Machine-learning estimates, not calculations

Formula, Method, Remark, Work of separation [J/m²]
film of VNi3(101) on CoSi2(111), estimated r2SCAN+rVV10, -, 4.9
Rh(001)/Bi2O3(010), estimated r2SCAN+rVV10, this method failed a lab check: a work of adhesion's change between two substrates, 1.2
Fd-3m HfMo2(100) on P-4m2 InGaAs2(100) [zincblende (110)], estimated r2SCAN+rVV10, this method failed a lab check: work of separation, 3.3
film of Mo2GaC(0001) on Hf2Si(101), estimated r2SCAN+rVV10, -, 4.6
film of Ag(100) on RbI(100), estimated r2SCAN+rVV10, this method failed a lab check: work of separation, 0.4
P-31c Ti3O(0001) on F-43m InAs(111)A, estimated r2SCAN+rVV10, this method failed a lab check: work of separation, 2.6
film of ScGe2(001) on Pd4Se(110), estimated r2SCAN+rVV10, -, 3.6
film of TaO2(100) on WC(10-10), estimated r2SCAN+rVV10, -, 2.1
I41/amd Sn(110) on Pm-3m FeNi3(111), estimated r2SCAN+rVV10, -, 2.7
film of Mg(10-11) on TiTc(100), estimated r2SCAN+rVV10, -, 3.1
Pm-3m NdB6(111) on Amm2 BaTiO3(010), estimated r2SCAN+rVV10, this method failed a lab check: work of separation, 1.2
film of Nb5Si3(110) on CuInTe2(110), estimated r2SCAN+rVV10, this method failed a lab check: work of separation, 2.4
film of Ni3P(100) on HfS2(0001), estimated r2SCAN+rVV10, this method failed a lab check: work of separation, 1.1
film of TiIr3(110) on Hf5Ge3(10-10), estimated r2SCAN+rVV10, -, 5.7
film of Pd(100) on SrHg(111), estimated r2SCAN+rVV10, -, 2.8
film of SrSn(010) on Al(111), estimated r2SCAN+rVV10, -, 1
Y(0001) on B-ended MoB2(0001) (rhombohedral MoB2 structure), estimated r2SCAN+rVV10, "this method has passed no lab check, and failed one on pairs that react", 4.5
film of Sc2C(0001) on Ag3Sn(001), estimated r2SCAN+rVV10, -, 2.6
P4/mmm MnPt(110) on P63/mmc SrIn2P2(10-10), estimated r2SCAN+rVV10, this method failed a lab check: work of separation, 1.8
Al(111)/TiO2-terminated SrTiO3(001), estimated r2SCAN+rVV10, this method failed a lab check: a work of adhesion's change between two substrates, 1.4
film of ThTe(111) on SmRh(111), estimated r2SCAN+rVV10, -, 2.9
film of FeAl3Si2(001) on HfTe3(001), estimated r2SCAN+rVV10, -, 1
P21212 Pd7Se4(110) on Cmc21 SrBi2Ta2O9(110), estimated r2SCAN+rVV10, this method failed a lab check: work of separation, 1.1
film of Yb(110) on HfB12(110), estimated r2SCAN+rVV10, -, 3.8
film of Co2FeSi(110) on InGaZnO4(11-20), estimated r2SCAN+rVV10, this method failed a lab check: work of separation, 2
Pm-3n Nb3Te(110) on Im-3m Ir3Ge7(110), estimated r2SCAN+rVV10, -, 4.3
film of Ti2GaN(0001) on hexagonal MoS2(0001), estimated r2SCAN+rVV10, this method failed a lab check: work of separation, 2.2
I-43d Y2C3(100) on I4/mmm Ba3In2O6(001), estimated r2SCAN+rVV10, this method failed a lab check: work of separation, 1.3
film of hexagonal NbN(10-12) on Pt2Si(100), estimated r2SCAN+rVV10, -, 3.9
film of ZrRu(110) on NbPd3(101), estimated r2SCAN+rVV10, -, 4.7
R-3 NiTiO3(10-11) on P63mc ZnO(10-10), estimated r2SCAN+rVV10, -, 1.5
Hf(0001)/TiB(210), estimated r2SCAN+rVV10, "this method has passed no lab check, and failed one on pairs that react", 3.9